Surrogate-model predictions

crystal, symmetry, case, functional, result
alpha-SnO, P4/nmm, first-neighbour pair formed by a single B atom replacing Sn and the Ti-on-Sn substitution, estimated HSE06, binding energy (positive if they attract) (B_Sn(0) + Ti_Sn(0) → B_Sn–Ti_Sn(0)) 0.04 eV
zincite (ZnO), -, boron atom occupying a zinc site next to interstitial hydrogen, surrogate HSE06, binding energy (positive if they attract) (between neutral defects) 0.08 eV
fluorite CaF2, -, Sc on the Ca sublattice adjacent to the Ca interstitial, surrogate HSE06, complex binding energy with E_F at mid-gap -0.74 eV
wurtzite GaN, P63mc, La_Ga-V_Ga complex, ML-estimated HSE06, fixed-charge binding energy for La_Ga(0) + v_Ga(0) → La_Ga–v_Ga(0) 1.31 eV
fluorite CeO2, -, nearest-neighbour configuration of the Ni interstitial and the Cl_O substitutional defect, ML-estimated HSE06, binding energy (positive if they attract) (between neutral defects) 0.38 eV
3C-SiC, -, one Bi atom in place of a host Si atom directly beside Bi occupying one C site, ML-predicted HSE06, defect-pair binding energy for Bi_C(0) + Bi_Si(+1) → Bi_C–Bi_Si(+1) -0.03 eV
zinc-blende SiGe, F-43m, "Mg on Si's site next to Mg on Si's site, an ordered alloy", ML-HSE06, "energy lowering upon pairing, Mg_Si(-1) + Mg_Si(0) → Mg_Si–Mg_Si(-1) 0.24 eV"
wurtzite AlN, P63mc, nearest-neighbour configuration of an interstitial Al atom and a single N vacancy, ML-predicted HSE06, binding energy for v_N(-1) + Al_i(-1) → v_N–Al_i(-2) 4.24 eV
zinc-blende GaP, F-43m, F on P's site next to a vacancy of P, estimated HSE06, energy gain upon F_P(+1) + v_P(-1) → F_P–v_P(0) 1.31 eV
monoclinic ZrO2, -, "complex of an Al_Zr substitution and an extra, interstitial chlorine atom", surrogate HSE06, charge-conserving binding energy for Al_Zr(-1) + Cl_i(+1) → Al_Zr–Cl_i(0) 1.19 eV
2H-MoS2, -, single Be atom replacing Mo directly beside Se on the S sublattice, ML-predicted HSE06, association energy for Be_Mo(0) + Se_S(0) → Be_Mo–Se_S(0) 0.29 eV
monoclinic HfO2, P21/c, Re on Hf's site next to interstitial F, ML-estimated HSE06, energy gain upon Re_Hf(+1) + F_i(-1) → Re_Hf–F_i(0) 0.32 eV